Machine-learning estimates, not calculations

ML-estimated r2SCAN run on BN, +2 state of Ca_i, zinc-blende finished: migration barrier = 2.01 eV
ML-predicted HSE06 run on wurtzite ZnO [P63mc], nearest-neighbour configuration of an interstitial Cu atom and Cu on the Zn sublattice (remark: shallow levels aren't counted) finished: transition level above valence band (+1/0) = 1.82 eV